Machine-learning estimates, not calculations

Calculations on interstitial Li next to interstitial Na in alpha-Al2O3 (R-3c) with estimated HSE06 yield a binding energy associated with Li_i(-1) + Na_i(+1) → Li_i–Na_i(0) of 1.54 eV. Calculations on a nearest-neighbor pair of Pd replacing a Si atom and a Bi_Si substitution in silicon with ML-HSE06 yield a binding energy of the +1 complex of 0.22 eV. Calculations on a Mg_In substitution beside Al replacing an In atom in zinc-blende InP with ML-predicted HSE06 yield an equilibrium binding energy at the valence band's top of -0.01 eV. Calculations on Ag substituting for Hf next to W in place of one Hf atom in monoclinic HfO2 with estimated HSE06 yield a complex binding energy, Ag_Hf(-3) + W_Hf(0) → Ag_Hf–W_Hf(-3) of 0.18 eV.